non-crystalline As43S31Si14Te12 by ML-r2SCAN+D3 (remark: a learned potential made the glass) → predicted gap without tail states 1.65 eV
non-crystalline As5Ge3Si2Te90 by ML-r2SCAN+D3 (remark: a learned potential made the glass) → predicted gap without tail states 0.87 eV
non-crystalline Al11Ga18Se32Si19Te20 by ML-hybrid DFT (HSE06) (remark: a learned potential made the glass) → predicted gap without tail states 2.22 eV
non-crystalline La0.76Ta0.1Si0.07Sc0.07O1.635 by ML-hybrid DFT (HSE06) (remark: a learned potential made the glass) → predicted electronic band gap taking tail states into account 4.96 eV